Surrogate-model predictions

estimated r2SCAN+rVV10 gives Ag2SiO3(010) deposited on GdScO3(100) a work of separation of 1.49 J m⁻². estimated r2SCAN+rVV10 predicts that Pmn21 WTe2(001) on P63/mmc Dy(0001) has a work of separation of 1.73 J m⁻². estimated r2SCAN+rVV10 gives As2O5(100) deposited on BaMoO4(001) a work of separation of 0.67 J m⁻². estimated r2SCAN+rVV10 gives ThIr5(10-10) deposited on rhombohedral MoS2(0001) (remark: this method failed a lab check: work of separation) a work of separation of 1.68 J m⁻². estimated r2SCAN+rVV10 gives LaSeF(0001) deposited on GaSb(111)A a work of separation of 0.85 J m⁻². estimated r2SCAN+rVV10 predicts that TaN(10-10) (P-62m) deposited on NiGe(011) has a work of separation of 3.19 J m⁻². estimated r2SCAN+rVV10 predicts that Nb2Se3(10-1) deposited on AlF3(10-14) (remark: this method failed a lab check: work of separation) has a work of separation of 0.33 J m⁻². estimated r2SCAN+rVV10 gives I-42m V3S(110) on Pm-3m ScRh3(110) a work of separation of 3.91 J m⁻². estimated r2SCAN+rVV10 gives Pm-3m NdHg(111) on P3121 IrGe4(0001) a work of separation of 2.51 J m⁻². estimated r2SCAN+rVV10 gives Im-3m Mo(111) on F-43m AlAs(110) (remark: this method failed a lab check: work of separation) a work of separation of 2.88 J m⁻². estimated r2SCAN+rVV10 predicts that Fm-3m Ir(110) on Pnma TiSi(001) has a work of separation of 4.71 J m⁻². estimated r2SCAN+rVV10 gives ZrTe5(021) deposited on RhSi(110) a work of separation of 0.99 J m⁻². estimated r2SCAN+rVV10 gives hexagonal C(0001) deposited on Sr3SnO(100) a work of separation of 0.94 J m⁻². estimated r2SCAN+rVV10 gives Hf2Te(001) deposited on Pb(100) a work of separation of 0.91 J m⁻². estimated r2SCAN+rVV10 predicts that ε-GaSe(0001) deposited on BaPdS2(010) has a work of separation of 0.35 J m⁻². estimated r2SCAN+rVV10 gives cubic ZnS(110) deposited on Cu3NbS4(100) a work of separation of 0.58 J m⁻². estimated r2SCAN+rVV10 predicts that TiAl3(001) deposited on LaMg(110) has a work of separation of 2.45 J m⁻². estimated r2SCAN+rVV10 predicts that SnSe(100) (Pnma) deposited on AlNbO4(20-1) has a work of separation of 0.26 J m⁻². estimated r2SCAN+rVV10 predicts that Nb3Se4(10-10) deposited on Ca(100) has a work of separation of 1.52 J m⁻². estimated r2SCAN+rVV10 predicts that Fdd2 PtF4(010) on R-3 La4Ti3O12(01-12) has a work of separation of 1.59 J m⁻². estimated r2SCAN+rVV10 gives R-3m PdCoO2(01-12) on R-3 Ba2BiSbO6(10-14) (remark: this method failed a lab check: work of separation) a work of separation of 1.17 J m⁻². estimated r2SCAN+rVV10 gives Cu2ZnGeS4(001) deposited on hexagonal MoS2(0001) a work of separation of 0.38 J m⁻². estimated r2SCAN+rVV10 predicts that Fm-3m Rh(110) on P-4m2 InGaP2(100) [zincblende (110)] (remark: this method failed a lab check: work of separation) has a work of separation of 3.37 J m⁻². estimated r2SCAN+rVV10 predicts that P63/mmc Nb2AlC(0001) on P63mc GaN(10-10) (remark: this method failed a lab check: work of separation) has a work of separation of 3.82 J m⁻².